Estimates, from a fitted model

Columns: ML-estimated thermal conductivity [W/(m K)]; ML-estimated Debye temperature θ_D [kelvins]; ML-estimated bulk modulus [GPa]
strontium potassium gallium antimonide Sr3K12Ga2Sb8 = 0.74 182 19.6
cadmium mercury oxide Cd3HgO4 = 3.5 238 121
europium aluminum antimonide Eu5Al2Sb6 = 1.2 196 41.1
neodymium bismuth oxide Nd3Bi5O12 = 1.3 279 71
EuPb2SeO6 = 1.8 248 70
cesium samarium selenide CsSmSe2 = 1.5 199 37.3
rhombohedral Ba4TeSe3 (R-3m) = 3.2 195 38.3
Cu3SbAs4 = 12 270 75
GeAg2O3 = 1.2 231 79
antimony phosphide = 9 253 42.0
AgSb0.25In0.75S2 = 0.39 202 49.2
sodium yttrium gallium fluoride NaY0.98Ga0.02F4 = 4.6 407 74
sodium silver selenide Na2Ag4Se3 = 0.40 178 42.9
NaBTe2 = 2.1 159 22.0
Ba1.562Ca0.25H2.618Br = 1.5 238 30.1
K2CaO2 (I4/mmm) = 3.5 384 49.4